Estimates from a network trained on simulations for known or invented materials

* β-In0.25Ga1.75O3/β-AlIn0.25Ga0.75O3 on β-Al0.75In0.5Ga0.75O3(010): an ML model of a dielectric-dependent hybrid + SOC (remark: this method failed a lab check) electron barrier from the first layer into the second 0.80 eV
* V2Hg4Te2Se5 [R3], at 300 K: ML-r²SCAN+rVV10 isotopically pure lattice thermal conductivity 0.50 W/(m K)